Calculated results with some random noise added

1. Hf0.5Zr0.5O2 in hafnia's polar orthorhombic form, with Hf and Zr in alternate (001) planes, Mg on Hf's site: approximate HSE06 ε(-1/-2) measured down from the conduction band edge 4.71 eV
2. 3C-GaP, N on P's site next to interstitial H: approximate HSE06 depth of the 0/-1 level below the CBM 0.28 eV